Machine-learning estimates, not calculations

Task: estimate the ML-r2SCAN+rVV10 result for tetragonal TiAl(110) on orthorhombic Y$_{3}$Ge$_{4}$(001).
Answer: work of separation 2.09 J/m2

Q: What does ML-r2SCAN+rVV10 give for Pnma TlF3(010) on P3121 Te(10-10)?
A: The work of separation is 0.58 J/m2.